According to ML-r2SCAN, Li2GdScSiO2 (space group R3m) has an electronic permittivity of 13.7.

According to ML-r2SCAN+rVV10, Li(110) on FeAl6(001) (remark: this method failed a lab check) has a work of separation of 1.85 J/m².

According to ML-r2SCAN, a neutral Ag vacancy (V_Ag) in AgPS (space group Pnma) (Ag-rich) has a formation energy of 0.26 eV.

According to ML-r2SCAN, Ag6Sn3Hg3Te4S8 (space group Imm2) has a resistivity at 300 K of 93 μΩ cm.

According to ML-HSE06+SOC, the AlSb/AlGaSb (31.25% Al) heterojunction, coherently strained to (001)-oriented AlSb (remark: this method failed a lab check) has a hole barrier from the first layer into the second of -0.35 eV.

According to ML-r2SCAN, BaSr2P3N7 (space group P21) has an estimated band gap of 3.60 eV.

According to ML-r2SCAN with HSE06 band edges, the ErGa2/GaN(000-1) contact (remark: this method failed a lab check; 4f levels left out) has an electron barrier of 0.69 eV.

According to ML-r2SCAN with HSE06 band edges, O vacancy in CdZn3B6O13 (space group R3m) (remark: further charges may be stable) has a transition level above valence band (0/-1) of 5.02 eV.